Machine-learning estimates, not calculations

ML-predicted HSE06 gives the Mg_Ti substitutional defect immediately neighbouring Mo substituting for Ti in rutile TiO2 (remark: shallow levels aren't counted) a thermodynamic -1/-2 level above the valence band of 3.04 eV.
surrogate HSE06 predicts that Mn on Si's site next to interstitial Cu in SiGe, ordered as zinc blende (the real alloy is random) (remark: shallow levels aren't counted) has a transition level for +1/0 relative to the VBM of 0.23 eV.
ML-HSE06 predicts that K at an interstitial site directly beside the Ba-on-Hf substitution in monoclinic HfO2 in P21/c (remark: shallow levels aren't counted) has a +1/-1 level relative to the VBM of 1.39 eV.
estimated HSE06 predicts that the 1NN complex of one C atom in place of a host Zr atom with an interstitial Li atom in monoclinic ZrO2 (remark: shallow levels aren't counted) has a -3/-4 charge-state transition energy above the VBM of 5.13 eV.
ML-HSE06 predicts that the Mn_Al-P_Al complex in wurtzite AlN (remark: shallow levels aren't counted) has a -2/-3 charge-state transition energy above the VBM of 5.37 eV.
ML-HSE06 gives the Ga_C-O_C complex in 4H-SiC in P63mc (remark: shallow levels aren't counted) a +1/0 level, VBM-referenced of 2.44 eV.
ML-HSE06 predicts that Ca substituting for Ga in the first coordination shell of Sr at a site normally held by Ga in wurtzite GaN (remark: shallow levels aren't counted) has a ε(+1/0) − E_V of 0.4 eV.
surrogate HSE06 gives a complex of Na at a Ga site and a Cu_i interstitial in zinc-blende GaAs (remark: shallow levels aren't counted) a ε(0/-1) referenced to the valence band edge of 0.11 eV.